Estimates for ideal, clean interfaces

## P6/mmm MgB2(10-10) on Pnma Ru2Si(100)
ML-r2SCAN+rVV10 results
W_sep: 6.1 J m⁻²

## cubic FeCo (110)/trigonal HfS2 (0001)
ML-r2SCAN+rVV10 results
remark: this method failed a lab check: work of separation
W_sep: 1.32 J m⁻²

## fcc Pd (100)/δ-ZnCl2 (010)
ML-r2SCAN+rVV10 results
remark: this method failed a lab check: work of separation
W_sep: 1.15 J m⁻²

## monoclinic Nb2Se3 (10-1)/cubic SrTl (110)
ML-r2SCAN+rVV10 results
W_sep: 1.13 J m⁻²